Within ML-r²SCAN+rVV10, a neutral cesium vacancy in As2Cs2Si (Ibam) (cesium-rich environment) is found to have a unrelaxed formation energy of 2.29 eV. Within ML-r²SCAN, Mg5Sn3 (P63/mcm) is found to have a hydrostatic bulk modulus of 46 GPa. Within ML-r²SCAN, AlNdPt2Sb (P2_1/m) is found to have a lowest plasmon of 14.6 eV. Hf4P2Pt3ScZn2 (Fm-3m) was studied in ML-r²SCAN, where its colour CIELAB (L*) equals 72.9. Within ML-r²SCAN+rVV10, PrB6 (111)/FeSi2 (110) is found to have an interface dipole of -0.73 eV. Within ML-r²SCAN, Cu12In13Lu2Pt4Y2Zn3 (R-3m) is found to have a wavelength (dip in reflectance) of 509 nm. FeHO4 (P2/c) was studied in ML-r²SCAN+U, where its estimated band gap with spin-orbit coupling equals 1.70 eV. BaMg3S4 (Cmmm) (temp. 300 K) was studied in ML-r²SCAN+rVV10, where its lattice thermal conductivity (c) equals 1.97 W/(m K). Cl3CoIn (C222) was studied in ML-r²SCAN+U+rVV10, where its Debye temperature of the mean phonon frequency equals 266 K. Within ML-r²SCAN+rVV10, Cr3Se3SiY8 (R-3m) is found to have a states at Fermi level with spin-orbit coupling of 0.452 per eV per atom. Within ML-r²SCAN, AgGa4Pt3Y2 (P-4m2) is found to have a formation energy with spin-orbit coupling of -0.89 eV/atom. La2Si2O7 (100)/SnO2 (110), lattice match 2 was studied in ML-r²SCAN+rVV10, where its shortest distance across equals 2.08 Å.